CeCo9Ga4 [I4/mcm] | ML-DFT-r2SCAN | imaginary part of the interband dielectric function at 5 eV 7.22